Calculated results with some random noise added

| Compound | Space group | Case | Theory | Remark | Result |
|---|---|---|---|---|---|
| alpha-alumina | R3̄c, No. 167 | Y_Al-C_O | approximate HSE06 | - | transition level ε(1+/0) measured from the VBM 3.01 eV |
| monoclinic HfO2 | P21/c | Ca on Hf's site next to interstitial H | approximate HSE06 | - | transition level ε(1−/3−) measured from the VBM 3.93 eV |
| w-aluminum nitride | - | Y_Al-B_Al | approximate HSE06 | - | transition level ε(1+/0) measured from the VBM 1.07 eV |
| InGaZnO₄ (IGZO) | P2/m, No. 10 | V_In-Al_Zn, an ordered alloy | approximate HSE06 | Al_Zn–v_In can rearrange into a lower defect | transition level ε(1−/2−) measured from the VBM 1.08 eV |
| cubic boron nitride | - | Si_B-Mg_B | approximate HSE06 | at or just beyond a band edge in HSE06 | transition level ε(0/2−) measured from the VBM 6.33 eV |
| low quartz (silica) | - | Cuᵢ-Sn_Si | approximate HSE06 | - | transition level ε(2+/1+) measured from the VBM 1.5 eV |
| hexagonal lanthanum oxide | P3̄m1, No. 164 | N_O-F_O | approximate HSE06 | F_O–N_O(+3) has rearranged away from the named sites; the host may rearrange around F_O–N_O(+3); F_O–N_O(+2) has rearranged away from the named sites; the host may rearrange around F_O–N_O(+2) | transition level ε(3+/2+) measured from the VBM 2.05 eV |
| wurtzite ZnO | P63mc | N on O's site next to N on O's site | approximate HSE06 | the host may rearrange around N_O–N_O(+3) | transition level ε(3+/2+) measured from the VBM 0.86 eV |
| diamond cubic Si | Fd-3m | Al on Si's site next to a vacancy of Si | approximate HSE06 | - | transition level ε(1+/0) measured from the VBM 0.09 eV |
| HfZrO4 | Pc | F on O's site next to W on Hf's site, an ordered alloy | approximate HSE06 | - | transition level ε(2+/1+) measured from the VBM 3.13 eV |
| MgO | Fm-3m | N on O's site next to a vacancy of O | approximate HSE06 | - | transition level ε(1+/0) measured from the VBM 3.14 eV |
| beta-gallium oxide | - | Zr_Ga-Sn_Ga | approximate HSE06 | at or just beyond a band edge in HSE06 | transition level ε(2+/0) measured from the VBM 4.67 eV |
| α-gallium nitride | - | P_N-Mn_Ga | approximate HSE06 | - | acceptor ionization energy (0/1−) 2.07 eV |
| 3C-silicon carbide | - | B_Si-B_C | approximate HSE06 | - | transition level ε(1+/0) measured from the VBM 0.11 eV |
| monoclinic zirconia | P2₁/c, No. 14 | Hᵢ-Al_Zr | approximate HSE06 | - | transition level ε(1+/0) measured from the VBM 0.6 eV |
| hafnon (hafnium silicate) | - | V_Si-F_O | approximate HSE06 | the host may rearrange around F_O–v_Si(0); F_O–v_Si can rearrange into a lower defect | transition level ε(0/3−) measured from the VBM 2.99 eV |